crystal	symmetry	method	formation energy per atom [eV atom⁻¹]
Na8As2S	C2/m	ML-r2SCAN	-0.7
Rb2TiTe3 (rubidium titanium telluride)	C2/m	ML-r2SCAN+rVV10	-1.1
Cu4GeO4	I4_1/a	ML-r2SCAN	-0.9
GaCdTl6LiAt2O5	R-3m	ML-r2SCAN+rVV10	-1.0
CH3NH3TlGe2Br6	R3	ML-r2SCAN+rVV10	-0.5
Sc12Cu5Bi	Immm	ML-r2SCAN	-0.2
AgVLaBaS4	C2/m	ML-r2SCAN+rVV10	-1.7
Ba2C6H3	P2/c	ML-r2SCAN	-0.3
Ba2Co intermetallic	Pnma	ML-r2SCAN+rVV10	0.2
ZrMoO4 (zirconium molybdenum oxide)	P-6m2	ML-r2SCAN	-2.8
K5NaZnMoF14	I4mm	ML-r2SCAN+U	-2.9
Mn20H40NiN4O12	P-1	ML-r2SCAN+rVV10	-0.7
Y14Zn56Fe9Pt intermetallic	I-42m	ML-r2SCAN	-0.3
Ca16Mg8Fe3Ni21P32	F-43m	ML-r2SCAN	-0.9
Hf2Zn2Sn intermetallic	C2/m	ML-r2SCAN	-0.3
Nd6IrTe5	C2/m	ML-r2SCAN+rVV10	-1.6